Surrogate-model predictions

{"compound": "P6/mmm TiB2(10-12) on Pbca PdSe2(001)", "method": "ML-estimated r2SCAN+rVV10", "remark": "this method failed a lab check: work of separation", "work of separation [J/m2]": 2.7}
{"compound": "I-42d copper gallium sulfide (101) grown on R-3c lanthanum aluminate (10-14)", "method": "ML-estimated r2SCAN+rVV10", "work of separation [J/m2]": 1}
{"compound": "P63/mmc Co(0001) on Fd-3m Pd13Te3(100)", "method": "ML-estimated r2SCAN+rVV10", "work of separation [J/m2]": 3.1}
{"compound": "P6/mmm ytterbium disilicide (10-11) grown on Fm-3m scandium monoselenide (100)", "method": "ML-estimated r2SCAN+rVV10", "work of separation [J/m2]": 1.1}
{"compound": "P63/mmc Hf(0001) on P63/mmc Ho(10-10)", "method": "ML-estimated r2SCAN+rVV10", "work of separation [J/m2]": 3}
{"compound": "tin(100) coating on calcium fluoride (110)", "method": "ML-estimated r2SCAN+rVV10", "remark": "this method failed a lab check: a work of adhesion's change between two substrates", "work of separation [J/m2]": 0.3}
{"compound": "titanium nitride (001) coating on bismuth oxychloride (001)", "method": "ML-estimated r2SCAN+rVV10", "remark": "this method failed a lab check: a work of adhesion's change between two substrates", "work of separation [J/m2]": 0.6}
{"compound": "P4/mbm Nb3Si2(110) grown on P-6m2 gallium selenide (0001)", "method": "ML-estimated r2SCAN+rVV10", "remark": "this method failed a lab check: work of separation", "work of separation [J/m2]": 1.2}